Task: estimate the ML-r2SCAN+rVV10 result for the LuS (100)/rhombohedral Ga2O3 (0001) interface (remark: this method failed a lab check).
Answer: work of separation W_sep 2.16 J m⁻²

Q: What does ML-DD-r2SCANH with spin-orbit coupling give for BaInNaO4Sr (space group Pc, no. 7)?
A: The estimated bandgap is 5.11 eV.

Q: What does ML-r2SCAN with HSE06's shift give for amorphous Sn60B24Zr16 oxide (remark: a learned potential made the glass; this method failed a lab check)?
A: The estimated Tauc gap is 3.28 eV.

Q: What does ML-r2SCAN+rVV10 give for As2CuGe (space group I-42d, no. 122)?
A: The ΔE_f is 0.02 eV atom⁻¹.

Task: estimate the ML-r2SCAN+rVV10 with HSE06 band edges result for the TiN (100)/SrSi6N8 (010) interface (remark: this method failed a lab check).
Answer: Schottky barrier to the conduction band 2.35 eV

Task: estimate the ML-r²SCAN result for Ca2La2O5 (space group Cmcm, no. 63) (at a temperature of 300 K).
Answer: κ_L (isotopically pure) 2.69 W/m·K

Q: What does ML-r2SCAN+rVV10 with HSE06 band edges give for TaC (100)/monolayer MoSe2 (remark: this method failed a lab check)?
A: The Schottky barrier to the conduction band is 0.30 eV.

Task: estimate the ML-r2SCAN+rVV10 result for glassy germanium-silicon-tellurium-selenium (44 at.% Ge, 7 at.% Si, 41 at.% Te and 8 at.% Se) (remark: a learned potential made the glass).
Answer: mass density ρ_m 5.15 g/cm^3

Task: estimate the ML-r²SCAN result for HgPo (space group Pnnm).
Answer: bulk resistivity at room temperature 85 uOhm cm

Task: estimate the ML-r²SCAN result for BaCuSi2 (space group Pmmn, no. 59).
Answer: incompressibility 64 GPa

Task: estimate the ML-r2SCAN+rVV10 result for the (100) surface of HgMgSe2 (space group Pmn21) (from the bulk band edges).
Answer: ionization potential (IP) 5.87 eV

Q: What does ML-r²SCAN give for Ca3Fe4Ga (space group P4/mbm, no. 127)?
A: The G-modulus is 27.6 GPa.